Estimates, from a fitted model

For each compound: ML-estimated lattice constant c [Å]; ML-estimated Debye temperature θ_D [K]; ML-estimated heat of formation [eV per atom]; ML-estimated volume per atom [Å³]; ML-estimated melting point [K]
SrAl2Zn2 (space group I4/mmm) is 11.68 338 -0.31 21.0 1200
Y₀.₄₇La₀.₅₃ (space group P6₃/mmc, hexagonal) is 14.22 176 -0.05 34.9 1300
YbRu₄Sn₆ (space group I4̄2m, tetragonal) is 9.55 277 -0.34 20.0 1600
K10Hg3Br16 (space group I4/m) is 9.71 127 -1.57 33.8 720
Ag2InGaS4 (space group I-4) is 10.90 228 -0.58 22.7 1200
HgSrFe4O8 (space group P-6m2) is 8.38 339 -1.74 13.46 1600
Zr₂ReB₂ (space group P4/mbm, tetragonal) is 3.056 509 -0.81 13.27 2600
TmP₃O₉ (space group R3̄, rhombohedral) is 10.34 414 -2.83 14.02 1200
EuGa2Ge2 (space group I4/mmm) is 9.50 263 -0.48 22.0 1100
La₂DyBrO₄ (space group P4/mmm, tetragonal) is 10.91 304 -3.62 18.26 2100
CaSr₂Ga₂O₆ (space group R3̄m, rhombohedral) is 21.51 411 -2.83 14.24 1800
Cu₂.₄₂Zn₀.₅₈SbS₄ (space group I4̄2m, tetragonal) is 12.52 297 -0.39 20.0 970
Yb4Si5Ni7 (space group I4/mmm) is 8.13 318 -0.73 14.74 1600
Rb₃H₅Zn (space group P4/mbm, tetragonal) is 8.38 216 -0.30 20.5 660
LaNi₂P₀.₂Ge₁.₈ (space group I4/mmm, tetragonal) is 10.59 315 -0.72 17.07 1600
KSr₄ClO₄ (space group P4/n, tetragonal) is 7.88 337 -2.84 19.78 1900
ErSi3Os (space group I4mm) is 9.65 350 -0.62 16.59 1800
CuVAs (space group P4/nmm, tetragonal) is 5.05 332 -0.31 13.86 1300
HoCuGa₃ (space group I4mm, tetragonal) is 10.47 316 -0.50 17.56 1200
Os₀.₇₆Pt₀.₂₄ (space group P6₃/mmc, hexagonal) is 4.555 399 0.04 14.17 2700
SmB₂Rh₂ (space group I4/mmm, tetragonal) is 9.94 342 -0.74 14.01 2000
NaAu₀.₉₅Br₀.₀₅F₄ (space group I4/mcm, tetragonal) is 11.06 222 -1.79 14.04 630
Ga₄Sn₃O₁₂ (space group R3̄, rhombohedral) is 9.60 486 -2.06 11.17 1800
La3Cu0.328Ag0.492SnS7 (space group P63) is 6.23 266 -1.77 23.7 1500
DyFe3O3 (space group I4/mmm) is 8.22 359 -1.91 12.13 1700
CCo₂S (space group P6₃/mmc, hexagonal) is 7.94 460 -0.12 10.56 1300
NaTi₀.₅₂Mn₀.₄₈O₃ (space group R3̄m, rhombohedral) is 16.82 456 -2.21 11.68 1200
K₂₁Tl₃Pb₁₂O₁₆ (space group R3̄c, rhombohedral) is 16.34 176 -1.19 25.9 900
SrCo₁.₉Ni₀.₁As₂ (space group I4/mmm, tetragonal) is 12.26 264 -0.62 18.26 1400
TmGeCu (space group P6̄2m, hexagonal) is 4.806 342 -0.68 18.01 1600
NaPrSe2 (space group R-3m) is 21.67 236 -1.90 27.3 1600
CaNiSF (space group P4/nmm, tetragonal) is 8.25 376 -2.20 15.04 1500